## ZrWSe4 in P3
ML-r2SCAN+rVV10 results
predicted E_gap: 0.06 eV